Formula & Method & Remark & Zero-frequency dielectric constant \\
\hline
melt-quenched amorphous 46.7Al$_{2}$O$_{3}$–36.1MgO–17.2P$_{2}$O$_{5}$ (mol%) & ML-r2SCAN & a learned potential made the glass & 7.24 \\
melt-quenched amorphous 65.8SiO$_{2}$–17.4Al$_{2}$O$_{3}$–6.8Y$_{2}$O$_{3}$–9.9PbO (mol%) & ML-r2SCAN & a learned potential made the glass & 7.12 \\
melt-quenched amorphous Ga$_{35}$Se$_{42}$Te$_{23}$ & ML-r2SCAN & a learned potential made the glass & 14.1 \\
amorphous Zn49Ge21Ga15Sb15 oxide & ML-r2SCAN & a learned potential made the glass & 12.1 \\
melt-quenched amorphous Si$_{18}$Te$_{56}$Se$_{26}$ & ML-r2SCAN & a learned potential made the glass & 15.5 \\
melt-quenched amorphous 65.9ZnO–18.4SnO$_{2}$–8.1In$_{2}$O$_{3}$–7.6SiO$_{2}$ (mol%) & ML-r2SCAN & a learned potential made the glass & 13.5 \\
melt-quenched amorphous 52BaO–48HfO$_{2}$ (mol%) & ML-r2SCAN & a learned potential made the glass & 15.3 \\
amorphous La86Mo14 oxide & ML-r2SCAN & a learned potential made the glass & 24.7 \\
melt-quenched amorphous Ge$_{21}$As$_{15}$Se$_{64}$ & ML-r2SCAN & a learned potential made the glass & 8.7 \\
amorphous B95Ti5 oxide & ML-r2SCAN & a learned potential made the glass & 3.87 \\
amorphous Ta65Hf35 oxide & ML-r2SCAN & a learned potential made the glass & 18.3 \\
amorphous Si69Bi26B5 oxide & ML-r2SCAN & a learned potential made the glass & 7.21 \\
melt-quenched amorphous 57SnO$_{2}$–26.7GeO$_{2}$–10.5In$_{2}$O$_{3}$–5.8Al$_{2}$O$_{3}$ (mol%) & ML-r2SCAN & a learned potential made the glass & 13.1 \\
melt-quenched amorphous 54.5ZnO–23SnO$_{2}$–17.8HfO$_{2}$–4.7In$_{2}$O$_{3}$ (mol%) & ML-r2SCAN & a learned potential made the glass & 15.6 \\
melt-quenched amorphous Y$_{81}$H$_{5}$Zn$_{9}$C$_{5}$ (density 2.258 g/cm³) & ML-r2SCAN & a learned potential made the glass & 16.2 \\
melt-quenched amorphous 63WO$_{3}$–20.7TiO$_{2}$–8.7Al$_{2}$O$_{3}$–7.6TeO$_{2}$ (mol%) & ML-r2SCAN & a learned potential made the glass & 11.0 \\
melt-quenched amorphous 86.9Al$_{2}$O$_{3}$–13.1TeO$_{2}$ (mol%) & ML-r2SCAN & a learned potential made the glass & 9.1 \\
amorphous Zr54Ca22Fe16Hf8 oxynitride with 10% N & ML-r2SCAN & a learned potential made the glass & 20.4 \\
melt-quenched amorphous 37.2BaO–36.2SiO$_{2}$–20.2ZrO$_{2}$–6.4Al$_{2}$O$_{3}$ (mol%) & ML-r2SCAN & a learned potential made the glass & 11.4 \\
amorphous Hf57Si35Al8 oxynitride with 21% N & ML-r2SCAN & a learned potential made the glass & 13.6 \\
melt-quenched amorphous Hf$_{0.77}$W$_{0.15}$Al$_{0.08}$O$_{0.844}$N$_{0.844}$ & ML-r2SCAN & a learned potential made the glass & 23.1 \\
melt-quenched amorphous 74.7ZnO–9.9In$_{2}$O$_{3}$–15.4SnO$_{2}$ (mol%) & ML-r2SCAN & a learned potential made the glass & 14.1 \\
melt-quenched amorphous 78.8La$_{2}$O$_{3}$–13.5Y$_{2}$O$_{3}$–7.7TiO$_{2}$ (mol%) & ML-r2SCAN & a learned potential made the glass & 25.3 \\
melt-quenched amorphous 57.9ZnO–16.4Al$_{2}$O$_{3}$–9.4In$_{2}$O$_{3}$–16.4TeO$_{2}$ (mol%) & ML-r2SCAN & a learned potential made the glass & 12.6 \\
amorphous Ga65C35 oxide & ML-r2SCAN & a learned potential made the glass & 8.6 \\
melt-quenched amorphous 45.9Y$_{2}$O$_{3}$–37.6Al$_{2}$O$_{3}$–16.5TiO$_{2}$ (mol%) & ML-r2SCAN & a learned potential made the glass & 15.1 \\
melt-quenched amorphous Ti$_{0.77}$W$_{0.23}$O$_{1.763}$N$_{0.311}$ & ML-r2SCAN & a learned potential made the glass & 26.9 \\
melt-quenched amorphous 67.7ZnO–20.5GeO$_{2}$–9.2SiO$_{2}$–2.6Ga$_{2}$O$_{3}$ (mol%) & ML-r2SCAN & a learned potential made the glass & 10.8 \\
melt-quenched amorphous 40.2ZnO–32.6WO$_{3}$–18.5SnO$_{2}$–8.7In$_{2}$O$_{3}$ (mol%) & ML-r2SCAN & a learned potential made the glass & 13.9 \\
melt-quenched amorphous 72.8Al$_{2}$O$_{3}$–21.4Ga$_{2}$O$_{3}$–5.8SiO$_{2}$ (mol%) & ML-r2SCAN & a learned potential made the glass & 9.1 \\
a-Ni$_{21}$As$_{7}$Sn$_{72}$ & ML-r2SCAN & a learned potential made the glass & 24.3 \\
melt-quenched amorphous 69.6PbO–10.5Bi$_{2}$O$_{3}$–19.9BaO (mol%) & ML-r2SCAN & a learned potential made the glass & 17.3 \\